* TlBi7Ag8K8Cl40 [P-1, no. 2], (112) face: ML-r²SCAN ionization potential 6.35 eV
* Ir9Y3Sb3Si2 [P-62m, no. 189]: ML-r²SCAN estimated band gap 0.00 eV
* C10H10N4S [P-1], H migration by the vacancy mechanism, charge: 3, path: the easiest: ML-HSE06 on a learned potential's paths migration barrier 0.70 eV
* Zn3Ag5Ba2 [P-4m2, no. 115], (113) face: ML-r²SCAN work function 3.13 eV
* amorphous P0.74Zn0.15Y0.08La0.03O2.17: ML-r2SCAN with HSE06's shift (remark: a learned potential made the glass; this method failed a lab check) estimated Tauc gap 6.84 eV
* Te18H24O2 [P-1, no. 2]: ML-r2SCAN+rVV10 shear modulus 5.1 GPa
* NiTc3 [Pm-3m, no. 221]: ML-r2SCAN, quasi-harmonic to first order mean linear thermal expansion at 300 K by r2SCAN 7.6 10⁻⁶/K
* ZnF2 [P3121, no. 152], at 300 K: ML-r²SCAN isotopically pure lattice thermal conductivity 1.99 W/(m K)
* Ag16Ti3Ca3Sr2 [F-43m, no. 216], (331) face: ML-r²SCAN work function 3.36 eV
* TiMgIn2O4 [C2/m, no. 12]: ML-r²SCAN electronic permittivity by r2SCAN 8.8
* Al5C3N(0001) covered by Cu3Ge(001): ML-r2SCAN+rVV10 (remark: this method failed a lab check) work of separation 0.94 J/m²
* GaInMgS4 [I-4, no. 82]: ML-r²SCAN (remark: without LO-TO splitting) highest zone-center phonon frequency 369 cm⁻¹
* Au2ScFe9 [P4/mmm, no. 123]: ML-r²SCAN plasma frequency 4.57 eV
* amorphous Ta80Zr20 oxide: ML-r2SCAN with HSE06's shift (remark: a learned potential made the glass; this method failed a lab check) estimated Tauc gap 4.70 eV
* Pd5Cu [P6/mmm, no. 191], neutral Cu vacancy defect, Cu-rich: ML-r²SCAN formation energy 1.20 eV
* Cr14LaB3N3 [P-6, no. 174]: ML-r²SCAN bulk modulus 146 GPa
* TiNi2Ga on Ge(111): ML-r2SCAN with HSE06 band edges (remark: this method failed a lab check) electron barrier 0.44 eV
* ScCu/Si(001) interface: ML-r2SCAN with HSE06 band edges (remark: this method failed a lab check) electron barrier 0.08 eV
* amorphous La54Si24Al22 oxide: an ML model of a learned potential density 4.85 g/cm³
* ZnSnGeO5 [Pnma]: ML-r2SCAN+rVV10 estimated band gap 2.27 eV
* amorphous Ga0.19Ge0.33Te0.37Se0.11: ML-r2SCAN+D3 (remark: a learned potential made the glass) estimated gap without tail states 1.21 eV
* Sc(0001) on SrO(110) (rock salt structure): ML-r2SCAN+rVV10 (remark: this method failed a lab check) work of separation 1.92 J/m²
* TiNi2 [Immm], (015) surface: ML-r²SCAN surface energy 2.31 J/m²
* CdGaPSe [R3m], (11-20) surface: ML-r2SCAN+rVV10 ionization potential 5.73 eV